Estimates, from a fitted model

# ML-estimated linear thermal expansion coefficient [10⁻⁶/K]; ML-estimated volume per atom [Å³ per atom]; ML-estimated heat of formation [eV per atom]; ML-estimated highest optical mode frequency [cm^-1]; ML-estimated thermal conductivity k [W/mK]
tantalum gold oxide (TaAuO<sub>4</sub>) = 6.7 12.77 -1.81 821 6.1
scandium aluminum nitride (Sc<sub>0.27</sub>Al<sub>0.73</sub>N) = 4.6 11.11 -1.71 787 11
Ca<sub>3</sub>GeBr<sub>2</sub>O<sub>4</sub> = 14.1 18.47 -2.77 751 2.5
lanthanum neodymium nickel oxide (La<sub>1.95</sub>Nd<sub>0.05</sub>NiO<sub>4.15</sub>) = 12.9 13.45 -3.03 707 2.5
In(GaS<sub>2</sub>)<sub>3</sub> = 9.3 22.4 -0.94 410 1.4
lithium cobalt vanadium oxide (Li<sub>0.12</sub>Co<sub>0.8</sub>V<sub>0.2</sub>O<sub>2</sub>) = 10.2 11.31 -1.48 875 3.7
KSi<sub>2</sub>RhO<sub>6</sub> = 9.4 12.23 -2.46 1045 4.9
lanthanum oxide (LaO<sub>13</sub>) = 24.1 15.19 -0.50 1438 1.5
rubidium indium oxide (Rb<sub>14</sub>In<sub>4</sub>O<sub>13</sub>) = 22.0 22.4 -1.58 508 1.2
Ba2PClO4 = 16.8 18.29 -3.17 1062 1.9
Tb<sub>0.1</sub>Hf<sub>0.9</sub>V<sub>2</sub> intermetallic = 7.3 17.06 -0.07 293 10
barium iron oxide (Ba<sub>8</sub>Fe<sub>8</sub>O<sub>23</sub>) = 13.9 12.97 -2.25 520 4.3
sodium vanadium barium oxide (Na<sub>0.94</sub>V<sub>0.57</sub>Ba<sub>0.43</sub>O<sub>2</sub>) [R-3m] = 15.5 14.54 -2.53 798 1.4
NdPSe<sub>3</sub> = 13.3 25.0 -1.18 391 1.1
hafnium gallium selenide (Hf<sub>2</sub>GaSe) = 9.8 19.29 -0.97 255 13
lanthanum magnesium chromium oxide (LaMg<sub>0.09</sub>Cr<sub>0.91</sub>O<sub>3</sub>) = 8.8 11.72 -3.20 721 4.4
manganese cobalt gallium oxide (MnCo<sub>1.55</sub>Ga<sub>0.45</sub>O<sub>4</sub>) = 10.3 10.23 -1.74 668 4.0
SrAl<sub>2</sub>GeS<sub>6</sub> = 10.9 22.3 -1.33 502 1.1
CaNiAs2O7 = 10.3 12.29 -1.90 949 3.1
TiAgSn intermetallic = 14.8 18.89 -0.23 230 2.0
strontium yttrium zirconium fluoride (Sr<sub>3</sub>YZr<sub>3</sub>F<sub>21</sub>) = 11.9 15.30 -4.13 614 1.5
Lu<sub>6</sub>InI<sub>3</sub>O<sub>18</sub> = 10.9 13.71 -2.50 769 1.6
Nb<sub>3.9</sub>Ta<sub>0.1</sub>N<sub>4.6</sub>O<sub>0.48</sub> = 6.7 10.80 -1.29 711 14
indium cerium bromide (In<sub>0.4</sub>Ce<sub>1.6</sub>Br<sub>5</sub>) = 22.8 31.7 -2.14 197 0.53
Mn3CdO7 = 7.1 11.04 -1.80 690 4.0
hafnium vanadium oxide (Hf<sub>4</sub>V<sub>2</sub>O) = 8.2 16.97 -0.86 486 4.9
BaAl<sub>2</sub>GeTe<sub>6</sub> = 13.8 33.5 -0.76 350 0.60
rubidium ruthenium oxide (Rb<sub>2</sub>Ru<sub>2</sub>O<sub>4</sub>) = 16.0 16.88 -1.30 735 3.8
Cd2Re2C7 = 6.5 11.98 0.28 1228 21
barium neodymium sulfide (BaNd<sub>4</sub>S<sub>7</sub>) = 12.7 24.6 -2.38 330 1.2
H<sub>6</sub>C<sub>7</sub> = 35.9 9.69 0.04 3123 5.5
Cu<sub>0.13</sub>Zn<sub>1.87</sub> intermetallic = 23.1 14.76 -0.06 219 79